Estimates, from a fitted model

Bear in mind that HfSrBr6 (space group #14) has an ML-estimated formation enthalpy of -2.0 eV/atom.

Bear in mind that Sn24Y5 has an ML-estimated formation enthalpy of -0.38 eV/atom.